These calculated values have been blurred a little, so none is exact.

For reference, the approximate PBE0 (+1/-1) thermodynamic transition level above the valence band edge for the complex formed by an oxygen vacancy and a substitutional nitrogen impurity at the oxygen site (VO–NO) in zirconium(IV) silicate (#141) (remark: N_O–v_O(+1) has rearranged away from the named sites) is 4.7 eV.
In the approximate HSE06 + spin-orbit coupling description of the tin impurity occupying silicon site 1 in plane 4, surrounded by 4 Si, at an amorphous Pt0.50Si0.50 contact on silicon (sample 3), the electron injection barrier shift is about -0.13 eV.
Approximate HSE puts the pair binding energy (energy cost of separating the pair) for neutral pair from neutral constituents for Ag on Zn's site next to Na on Zn's site in wurtzite ZnO (P63mc) (remark: a level of Na_Zn may be missing) at 0.73 eV.
In the case of Sb vacancy in zinc-blende GaSb (F-43m) (remark: v_Sb(-1) can rearrange into a lower defect; v_Sb(-2) can rearrange into a lower defect; v_Sb can rearrange into a lower defect; at or just beyond a band edge in HSE06), the (-1/-2) thermodynamic transition level below the conduction band edge from approximate HSE is about 0.0 eV.
At the approximate r²SCAN+rVV10 with HSE06 band edges level, the conduction band step from AlInN2 to AlAs for cubic AlAs(110) on an orthorhombic AlInN2(100) [wurtzite (11-20)] substrate is about -0.23 eV.
According to approximate HSE, the acceptor ionization energy (0/-1) for a substitutional oxygen impurity at the fluorine site (OF) in fluorite calcium difluoride equals 4.44 eV.
As for the complex formed by a substitutional silicon impurity at the gallium site and a substitutional hafnium impurity at the gallium site (SiGa–HfGa) in monoclinic gallium sesquioxide, the pair binding energy (energy cost of separating the pair) for neutral pair from neutral constituents with approximate HSE comes out at about -0.31 eV.
The approximate r²SCAN+rVV10 with HSE06 band edges functional places the valence band step from HfSe2 to HfSeS for a HfSe2/HfSeS van der Waals heterostructure (remark: this method failed a lab check: barrier for holes) at 0.2 eV.
The value we adopt for the approximate r²SCAN+rVV10 with HSE06 band edges conduction band step from Ba3As2O8 to Si3N4 of trigonal Si3N4(10-10) on a rhombohedral Ba3As2O8(01-12) substrate is 1.8 eV.
Approximate r²SCAN puts the three-dimensional migration energy for Ag migration by the vacancy mechanism in Ru (P63/mmc, hcp, on Ru's site, paired with a vacancy of Ru) at about 2.57 eV.
Modelling Fm-3m Ag(110) on F-43m ZnSe(110) (remark: this method failed a lab check: a barrier's change between two metals on one substrate) with approximate r²SCAN+rVV10 with HSE06 band edges, one finds that the n-type SBH is 1.11 eV.
According to approximate r²SCAN, the upper-bound estimate of the three-dimensional migration energy barrier for N migration by the interstitial mechanism in WSe2 (P63/mmc, bulk 2H, charge -1) equals 4.4 eV.
At the approximate r²SCAN with HSE06 band edges level, the n-type SBH for RhAs/Si(001) (remark: this method failed its lab check) is about 0.4 eV.
